Rough figures, taken from calculations and perturbed at random

4H-SiC in P63mc, Ge on Si's site next to Si on C's site / approximate DFT-HSE06 (remark: Ge_Si–Si_C(0) can rearrange into a lower defect) / E_bind (energy cost of separating the pair) for (Ge_Si-Si_C)^0 formed from Ge_Si^0 + Si_C^0: 0.24 eV